Surrogate-model predictions

ML-estimated HSE06 run on bixbyite In2O3 [Ia-3], Ti substituting for In immediately neighbouring Cd substituting for In finished: pair binding energy at total charge +1 = 0.29 eV
ML-predicted r2SCAN run on bcc Mo, In_Mo-V_Mo pair finished: activation energy for migration = 1.7 eV
estimated HSE06 run on Ga2O3 [C2/m], P hopping via vacancies, β-phase, on O's site, paired with a vacancy of O, charge +3 finished: migration enthalpy = 2.47 eV
surrogate HSE06 run on theta-Al2O3 [C2/m], complex of substitutional B on the Al sublattice and a F_i interstitial finished: E_B (neutral) = 0.69 eV
ML-HSE06 run on monoclinic HfO2, Nb on Hf's site next to O on Hf's site (remark: shallow levels aren't counted) finished: depth of the -4/-5 level below the CBM = 0.45 eV
estimated HSE06 run on zinc-blende AlAs [F-43m], Li interstitial immediately neighbouring Zr at a site normally held by Al finished: Fermi-level-dependent binding energy at the conduction band's bottom = 0.71 eV
surrogate HSE06 run on rutile SnO2, Al on Sn's site next to Mg on Sn's site (remark: shallow levels aren't counted) finished: thermodynamic -1/-2 level above the valence band = 1.55 eV
surrogate HSE06 run on 4H-carborundum [P6_3mc], pair made of Ru substituting for C and a vanadium interstitial (remark: shallow levels aren't counted) finished: transition level below conduction band (+5/+3) = 2.68 eV
ML-predicted r2SCAN run on BAs [F-43m], Ru migration by the interstitial mechanism, zinc-blende, charge +2 finished: diffusion barrier = 2.5 eV
ML-estimated HSE06 run on InGaZnO4 [P2/m], Re-on-In substitution and Y at a site normally held by In on neighbouring sites, an ordered alloy finished: binding energy with pair and constituents neutral = 0.15 eV
ML-estimated HSE06 run on bulk 2H-MoS2, complex of magnesium in place of one molybdenum atom and an extra, interstitial fluorine atom (remark: shallow levels aren't counted) finished: transition level above valence band (-2/-3) = 1.19 eV
ML-predicted HSE06 run on α-quartz SiO2 [P3221], Y occupying one Si site adjacent to a single Fe interstitial (remark: shallow levels aren't counted) finished: transition level above valence band (0/-1) = 5.47 eV
estimated HSE06 run on germanium, Nb substituting for Ge and O on the Ge sublattice side by side (remark: shallow levels aren't counted) finished: transition level above valence band (+1/0) = 0.43 eV
ML-r2SCAN run on CoSi2 [Fm-3m], vacancy-mediated B diffusion, fluorite-type, on Co's site, paired with a vacancy of Co finished: migration barrier = 2.45 eV
estimated HSE06 run on anatase TiO2 [I41/amd], complex of Ni substituting for Ti and interstitial Fe finished: binding energy (positive if they attract) (Ni_Ti(0) + Fe_i(+3) + h⁺ → Ni_Ti–Fe_i(+4)) = 0.36 eV
ML-estimated HSE06 run on Hf0.5Zr0.5O2 in hafnia's polar orthorhombic form, with Hf and Zr in alternate (001) planes, nearest-neighbor pair of yttrium replacing a zirconium atom and tungsten at a zirconium site finished: energy lowering upon pairing, W_Zr(-4) + Y_Zr(-1) → W_Zr–Y_Zr(-5) = -0.35 eV
surrogate HSE06 run on zinc-blende InP [F-43m], Ti-on-In substitution directly beside Ga at a site normally held by P finished: binding energy of the pair in charge state 0 = 0.76 eV
surrogate r2SCAN run on ZnSe [F-43m], Pd migration by the interstitial mechanism, zinc-blende, charge +2 finished: energy barrier for diffusion (excluding formation) = 0.74 eV
ML-predicted HSE06 run on A-type La2O3, one Zr atom in place of a host La atom and one Mn atom in place of a host La atom side by side (remark: shallow levels aren't counted) finished: transition level above valence band (0/-1) = 3.82 eV
estimated HSE06 run on wurtzite AlN, Li_Al-Sn_Al pair finished: binding energy (Fermi level at the valence band's top) = -0.17 eV
surrogate HSE06 run on wurtzite ZnO, Mo-on-Zn substitution paired with an interstitial Cl atom at nearest-neighbour distance finished: stabilization energy of the pair in Mo_Zn(+1) + Cl_i(+1) → Mo_Zn–Cl_i(+2) = -0.32 eV
estimated HSE06 run on zinc-blende SiGe, Pt_Ge-O_i complex, an ordered alloy finished: binding energy (positive if they attract) (Pt_Ge(-2) + O_i(0) → Pt_Ge–O_i(-2)) = 0.48 eV
ML-predicted HSE06 run on diamond cubic Si [Fd-3m], Na interstitial next to an extra Cr atom between lattice sites finished: binding energy (attraction positive) for Cr_i(+1) + Na_i(+1) → Cr_i–Na_i(+2) = -0.18 eV
estimated r2SCAN run on zincblende CdTe [F-43m], vanadium hopping between interstitial positions, q=0 finished: migration barrier = 0.76 eV
ML-estimated HSE06 run on zinc-blende GaSb, one W atom in place of a host Ga atom and a single Al atom replacing Ga side by side finished: pair binding energy for a Fermi level at the conduction band's bottom = 0.05 eV
surrogate HSE06 run on zinc-blende GaAs, Na_Ga substitutional defect adjacent to Ca on the Ga sublattice (remark: shallow levels aren't counted) finished: E_C − ε(-1/-2) = 0.89 eV
ML-estimated HSE06 run on m-ZrO2, Al_Zr-Ba_Zr complex finished: binding energy of the 0 complex = 1.89 eV
ML-estimated HSE06 run on B1 MgO, nearest-neighbor pair of yttrium substituting for magnesium and a F_O substitution (remark: shallow levels aren't counted) finished: ε(+2/+1) above the valence band maximum = 5.69 eV
surrogate HSE06 run on beta-Si3N4 [P63/m], Be-on-Si substitution immediately neighbouring substitutional Ga on the Si site finished: binding energy (positive if they attract) (Be_Si(0) + Ga_Si(0) → Be_Si–Ga_Si(0)) = 0.58 eV
estimated HSE06 run on C [Fd-3m], S on C's site next to interstitial Ni finished: association energy for S_C(-1) + Ni_i(-1) → S_C–Ni_i(-2) = 2.51 eV
surrogate HSE06 run on zircon, ZrSiO4, substitutional Hf on the Zr sublattice next to Si in place of one Zr atom (remark: shallow levels aren't counted) finished: -1/-2 level below the conduction band minimum = 1.16 eV
ML-r2SCAN run on CaF2 [Fm-3m], In migration by the interstitial mechanism, fluorite-type, charge +3 finished: rate-limiting migration barrier = 2.39 eV